Estimates, from a fitted model

# ML-estimated thermal conductivity κ [W/mK]; ML-estimated average volume per atom [Å³]; ML-estimated formation enthalpy [eV/at.]; ML-estimated highest phonon frequency [cm⁻¹]; ML-estimated melting point [kelvins]
Rb3Tc3Bi2Br21 0.422 33 -0.93 261 670
K2Ag2SiS4 0.55 24 -0.93 532 1100
CrSiSe3 1.96 22 -0.63 563 1200
Y3In5O12 7.3 13.4 -2.70 662 2200
Na3InCo3SbP3 7.6 18.5 -0.47 393 1100
Er2O2(GeN2) 5.3 14.3 -2.30 873 2100
dimagnesium carbide 20.3 13.5 -0.06 405 1800
potassium hexafluorostannate(IV) 2.62 15.2 -2.98 576 980
Te0.6PbSe0.35S0.0495O0.0005 1.10 31 -0.40 56.5 1200
lanthanum gallium garnet 4.62 13.3 -2.85 769 1900
RbBaF3 (space group Pm-3m, No. 221) 1.85 22 -3.63 282 1300
Ba5In2Sb6 0.84 37 -0.96 164 1300
Ta1.5V1.5Fe0.9S6 2.15 17.0 -1.07 413 1500
Y2SnS4 1.36 24 -1.80 323 1500
Ca0.999La0.001F2.001 9.6 13.6 -4.24 327 1700
CuCr1.6Sn0.4S4 1.68 17.7 -0.75 387 1400
CdSnP1.3As0.7 3.75 26 -0.18 337 990
Cr4SiSe3 2.01 17.2 -0.47 416 1400
Al2Ag2Te3O 0.65 25 -0.79 601 1100
NiS3Sn 2.67 19.2 -0.51 367 1100
Al2TlGaTe5 0.61 32 -0.54 380 1000
ScNi3F9 3.20 11.7 -2.81 590 1400
Sr2ClOF (space group Cmme, No. 67) 1.74 19.6 -3.42 470 1500
TiNiAs 5.3 13.7 -0.79 316 1700
MgSiN1.7O0.3Sc0.02Se0.03 9.2 11.3 -1.66 1045 2100
Sc0.33Yb1.67Si2O7 (space group C2/m, No. 12) 4.04 12.4 -3.49 1050 2100
Li3La2F9 3.14 12.0 -3.92 483 1100
Ta3RhSe6 2.15 19.8 -0.87 273 1600
Zr0.9Ti0.1CoSb 11.9 18.5 -0.77 267 1900
Zn0.3Be0.7Se 11.8 18.6 -0.91 530 1700
LiVSbIO7 1.63 13.8 -1.70 921 1000